Estimates, from a fitted model

ML-estimated energy gap [electron volts]
F₂₂P₃Sb₃, 5.92
Ge₃N₃.₉₆C₀.₀₄, 3.24
NaNdS3, 2.36
HoN₀.₉₄C₀.₀₆, 1.67
NaCl2, 3.81
Fe₀.₆₄Cr₁.₃₆O₃, 1.93
H₄N₂OSi, 6.26
Mn₀.₆₆Cd₀.₃₄Ga₂S₄, 3.08
Pb₀.₈₉Sn₀.₁₁Se, 0.10
Ba2Li4Zn2Ge3Se12, 2.29
In2SiGeS6, 2.40
Si₀.₉₅Y₀.₀₅O₂, 8.13
Na2Hg(GeSe3)2, 2.19
Ba₃S₄Se₄V₂, 1.25
Ce₄Mn₃O₂₄V₆, 1.71
CeO₂F₀.₀₀₃₂N₀.₀₀₁ [Fm3̄m], 3.27
GaAs₀.₀₈P₀.₉₂, 2.16
Lu₀.₄Tb₀.₆VO₄, 3.56
CsSn₀.₇₃Ge₀.₂₇Br₃, 1.90
K₀.₆Rb₁.₄TeCl₅, 2.45
CdSe₀.₈₁S₀.₁₉, 1.80
TaI₂Br₀.₀₂Cl₁.₉₈, 1.58
K2Rb4CoPbBr10, 2.79
Nd₂OS₂, 2.89
As₆Eu₃Se₁₄W, 1.26
KLu₇Se₁₁ [Cmce], 1.83
Cu0.88Tl0.075Ag0.025InTe2, 0.98
Sb2S0.05Se2.95, 1.15
CuSb₀.₆₂In₀.₃₈Se₂, 1.04
BiO₁₂V₃Zn₃, 2.46
LaO₆SbSr₂, 4.04
Sr₀.₉₄Pr₀.₀₆SnO₃, 4.46